Predictions of a model fitted to DFT for possibly hypothetical materials (not first-principles results)

Within an ML model of a learned potential, a-(MgO)₀.₆₉₂(SiO₂)₀.₂₀₉(La₂O₃)₀.₀₉₉ is found to have a ρ_mass of 3.78 g/cm³.
Within ML-r2SCAN+rVV10, Y₃SbAs₂ (Immm) is found to have a bulk modulus B of 76 GPa.
Within an ML model of a dielectric-dependent hybrid + SOC, strontium hafnate/SrₓCa₁₋ₓZrO₃ (x = 0.5), (001) orientation, at the in-plane lattice constant of KTaO₃ (remark: this method failed a lab check) is found to have a VBO (first layer relative to the second layer) of 0.01 eV.
Within ML-r2SCAN+U, NaCrMo2O8 (P-3m1) is found to have an effective mass (holes) of 4.4 m_e.
the aluminum phosphide (111)B/Ca₅P₃O₁₂F(0001) interface was studied in ML-r2SCAN+rVV10 (remark: this method failed a lab check), where its work of separation equals 1.03 J/m2.
Within ML-r2SCAN, Ba2ErNbO6 (Fm-3m) (remark: 4f levels left out) is found to have a predicted band gap Eg of 3.47 eV.
Within ML-r2SCAN+rVV10, rhenium(0001) on top of Sr-terminated strontium molybdate(IV) (001) (cubic perovskite type) (remark: this method failed a lab check) is found to have a work of separation of 1.38 J/m2.
Sc₂CuAs (Cmcm) was studied in ML-r2SCAN, where its average linear thermal expansion coefficient at room temperature equals 12.2 ×10⁻⁶ K⁻¹.
Ag₄PdAu₃ (R3̄m) was studied in ML-r2SCAN, where its predicted band gap Eg equals 0.00 eV.
Within ML-r2SCAN+rVV10, SrPt₃In₅Ga (Pmmn) is found to have a predicted band gap Eg of 0.00 eV.
GaAs₁₋ₓPₓ (x = 0.125)/In₀.₃₁₂₅Al₀.₆₈₇₅As₀.₈₇₅Sb₀.₁₂₅, (001) orientation, at the in-plane lattice constant of GaSb was studied in ML-HSE06 + SOC (remark: this method failed a lab check), where its VBO (first layer relative to the second layer) equals 0.34 eV.
Within ML-r2SCAN, AlBe on amorphous HfO2 with 4.5 O/nm² between them (remark: a learned potential made the glass) is found to have a work of adhesion Wad for rigid separation of 3.49 J/m2.
Within ML-r2SCAN, Zr6AuFe (P4/mmm) is found to have a rigidity modulus of 40.4 GPa.
N_{Ge} in BaGeN₂ (Pbca) was studied in ML-r2SCAN with HSE06 band edges (remark: further charges may be stable), where its (+/0) thermodynamic transition level above the valence band edge equals 1.69 eV.
Ge on P's site in Li3P7 (P212121) (in the growth that favours it most) was studied in ML-r2SCAN with HSE06 band edges (remark: further charges may be stable), where its defect formation energy at mid-gap equals 0.55 eV.
Within ML-r2SCAN, NdOsSi₃ (I4mm) is found to have a plasma frequency of 4.18 eV.